# Surrogate-model predictions for known or invented materials (not simulated directly)

[ML-r2SCAN] N₂ZnZr (space group P3m1, no. 156): valence-band hole effective mass = 0.71 m₀
[ML-r2SCAN] GdGaH6 (space group R-3m): valence-band hole effective mass = 0.52 m₀
[ML-r²SCAN+rVV10] AsBaCl₆Cs (space group P312, no. 149): valence-band hole effective mass = 16.2 m₀
[ML-r²SCAN+U, averaged at 300 K] Co₂Cr₂Ga₂O₉ (space group R3, no. 146): average effective mass of holes = 6.5 m₀
[ML-r²SCAN+rVV10] GeHfNa₂Te₄ (space group P2/m, no. 10): valence-band hole effective mass = 0.37 m₀
[ML-r²SCAN+U] Sr2CrSbO6 (space group Fm-3m): valence-band hole effective mass = 2.44 m₀
[ML-r²SCAN+rVV10] Ag₃Br₁₈Cl₅PSr₇ (space group P1, no. 1): valence-band hole effective mass = 5.6 m₀
[ML-r2SCAN] CuH₃IO₆·H₂O (space group P2₁2₁2₁, no. 19): valence-band hole effective mass = 20.1 m₀